AlHf3Rh2 (space group P63/mmc, no. 194) by ML-DFT (r2SCAN) (remark: without LO-TO splitting) -> highest phonon wavenumber at q = 0 (without LO–TO splitting) 275 cm⁻¹
CsCaP3O9 (space group P-6c2, no. 188), interstitial cesium (Cs_i) diffusion, ion charge: 1, path: the easiest by ML-HSE06 on a learned potential's paths -> migration barrier 1.03 eV
Ta3Ti10Zn6Si3Rh (space group I4mm, no. 107) by ML-PBEsol + SOC -> ρ(300 K) 85 uOhm cm
Ti3VPd (space group P4/mbm, no. 127) by ML-DFT (r2SCAN) -> intraband plasma frequency 2.44 eV
amorphous Ga38.1Y3.3O51.6N7 by ML-DFT (r2SCAN) (remark: a learned potential made the glass) -> predicted gap with tail states 2.80 eV
ordered Na2Zn0.5Cd0.5SbI (space group R3m, no. 160) by ML-DFT (r2SCAN) -> predicted band gap Eg 0.71 eV
TbNiAg (space group P-62m, no. 189) by ML-DFT (r2SCAN) -> ρ(300 K) 27.1 uOhm cm
Sc5Si3 on In2AsP(001) by ML-DFT (r2SCAN) -> interface energy -0.71 J/m²
LiHoTe2 (space group R-3m, no. 166) by ML-hybrid DFT (HSE06) -> high-frequency relative permittivity 7.23
tellurium(IV) oxide (space group P212121, no. 19), antimony substituting for tellurium (Sb_Te) by ML-r2SCAN with HSE06 band edges (remark: further charges may be stable) -> (0/-1) charge transition level above the VBM 1.21 eV
amorphous SiO2/HfO2 gate stack with 75% Ti–25% Ga oxide dipole layer by ML-DFT (r2SCAN) (remark: a learned potential made the glass; this method failed a lab check; the HfO2 is largely crystalline) -> Vth change -0.010 V
Ti solute in Pt at 650 K by ML-DFT (r2SCAN) -> ΔG_seg at grain boundaries 0.02 eV
(10-12) SrScIn surface (space group P63/mmc, no. 194) by ML-DFT (r2SCAN) -> surface energy γ 0.80 J/m²
amorphous indium germanium hafnium oxide (In0.54Ge0.35Hf0.11O1.73) by ML-r2SCAN+rVV10 (remark: a learned potential made the glass) -> energy of formation from the elements -2.01 eV/atom
Zn in Ru at 900 K by ML-DFT (r2SCAN) -> ΔG_seg at grain boundaries -0.46 eV
amorphous La93Hf7 oxide by ML-r2SCAN+rVV10 (remark: a learned potential made the glass) -> energy of formation from the elements -3.68 eV/atom
monoclinic Ba2TiO4(001) with a NaCl-type HoN(100) overlayer, fit 2 by ML-r2SCAN+rVV10 with HSE06 band edges (remark: 4f levels left out) -> valence band lineup (HoN measured from Ba2TiO4) 2.71 eV
La3Hf3Sc3AlN11 (space group P4/mmm), (110) surface, from the bulk band edges by ML-hybrid DFT (HSE06) -> ionization potential (IP) 3.75 eV
SrRhRuO6 (space group P312) by ML-hybrid DFT (HSE06) -> predicted band gap Eg 0.96 eV
Gd2ZnS4 (space group I-42d, no. 122) by ML-DFT (r2SCAN) -> ΔHf -1.89 eV/atom
1L arsenene/Zn(0001) by ML-r2SCAN+rVV10 -> energy per unit area to separate the interface into unrelaxed slabs 0.47 J/m²
amorphous Ca37.7Al6.5Mg6O42.3N7.5 by ML-DFT (r2SCAN) (remark: a learned potential made the glass) -> ε(0) 13.9
CaSnO3/LaAl0.25Y0.75O3 on SrGeO3(001) by an ML model of a dielectric-dependent hybrid + SOC (remark: this method failed a lab check) -> valence band lineup (CaSnO3 measured from LaAl0.25Y0.75O3) -0.92 eV
F-43m AlAs(110) on Fm-3m NiSi2(111) by ML-r2SCAN+rVV10 (remark: this method failed a lab check) -> interface separation energy 1.26 J/m²